Estimated by a model fitted to DFT

We ran ML-predicted HSE06 on a complex of niobium replacing a hafnium atom and an Y_Hf substitution in polar orthorhombic HfO2 and found that its binding energy for Nb_Hf(-2) + Y_Hf(-1) → Nb_Hf–Y_Hf(-3) is -0.12 eV.
When one Cu atom in an interstitial position paired with Sr on the Si sublattice at nearest-neighbour distance in 4H-SiC is calculated with ML-HSE06, the complex binding energy with E_F at the conduction band's bottom is 0.71 eV.
We ran estimated HSE06 on an oxygen atom occupying a nitrogen site next to oxygen replacing a nitrogen atom in wurtzite AlN (remark: shallow levels aren't counted) and found that its charge transition level (0/-2) below the conduction band minimum is 0.03 eV.
When Ba on Ga's site next to Si on As's site in CuAu-I ordered InGaAs2 in P-4m2 (an ordered alloy) is calculated with ML-estimated HSE06, the charge-conserving binding energy for Ba_Ga(+1) + Si_As(-1) → Ba_Ga–Si_As(0) is 0.63 eV.
When Fe on Al's site next to Y on Al's site in alpha-Al2O3 in R-3c is calculated with estimated HSE06, the binding energy (attraction positive) for Fe_Al(-2) + Y_Al(0) → Fe_Al–Y_Al(-2) is 0.42 eV.
When a nearest-neighbor pair of Zn substituting for Ge and P at a Ge site in germanium is calculated with estimated HSE06, the binding energy in the neutral charge state is 1.65 eV.
When interstitial Fe next to interstitial H in GaSb-I is calculated with surrogate HSE06 (remark: shallow levels aren't counted), the energy of the 0/-1 transition below the conduction band bottom is 0.13 eV.
We ran estimated HSE06 on an extra O atom between lattice sites with one Be atom in place of a host Zn atom as its nearest neighbour in crystalline InGaZnO4, with Ga and Zn ordered in rows and found that its binding energy (positive if they attract) (Fermi level at the conduction band's bottom) is 0.28 eV.
We ran estimated HSE06 on a nearest-neighbor pair of a N interstitial and Ga in place of one Zr atom in monoclinic ZrO2 (remark: shallow levels aren't counted) and found that its transition level below conduction band (0/-2) is 2.27 eV.
We ran ML-HSE06 on Sr occupying one Sn site as a nearest neighbour of Si on the Sn sublattice in rutile SnO2 (remark: shallow levels aren't counted) and found that its distance of the +1/0 level below the conduction band is 2.26 eV.
We ran ML-HSE06 on one Mg atom in place of a host La atom in the first coordination shell of F on the O sublattice in rhombohedral LaAlO3 (remark: shallow levels aren't counted) and found that its +2/+1 level relative to the VBM is 0.16 eV.
We ran ML-predicted HSE06 on interstitial Cr diffusion in BAs in F-43m (zinc-blende, charge 0) and found that its kinetic barrier to long-range diffusion is 1.45 eV.
We ran ML-DFT-HSE06 on interstitial C paired with interstitial vanadium in hexagonal boron nitride (remark: shallow levels aren't counted) and found that its transition level above valence band (0/-1) is 3.99 eV.
We ran ML-estimated HSE06 on Ga on the Si sublattice directly beside F on the Si sublattice in Si-I (remark: shallow levels aren't counted) and found that its +1/0 level, VBM-referenced is 0.7 eV.
When Na on Ge's site next to Sr on Ge's site in tetragonal GeO2 is calculated with surrogate HSE06, the binding energy (positive if they attract) (Na_Ge(-1) + Sr_Ge(0) → Na_Ge–Sr_Ge(-1)) is 2.32 eV.
When Mn on Zn's site next to Ta on Zn's site in wurtzite ZnO is calculated with ML-estimated HSE06, the binding energy associated with Mn_Zn(0) + Ta_Zn(+2) → Mn_Zn–Ta_Zn(+2) is 0.38 eV.